MoP(10-10) (P-6m2) contact on ZnTe(100) (F-43m), coincidence cell 2 / ML-r²SCAN+rVV10 with HSE06 band edges (remark: this method failed a lab check) / Schottky barrier to the conduction band 1.6 eV